Surrogate-model predictions

Compound & Space group & Case & Theory & Remark & Result \\
\hline
monoclinic ZrO2 & P21/c & Ga on Zr's site next to S on O's site & ML-HSE06 hybrid DFT & - & E_bind for Fermi level at the host's own trapped hole's level (energy released on pairing) 2.42 eV \\
wurtzite AlN & P63mc & Ag on Al's site next to Y on Al's site & ML-predicted HSE06 hybrid DFT & shallow levels aren't counted & E(1−/2−) - E_VBM 2.26 eV \\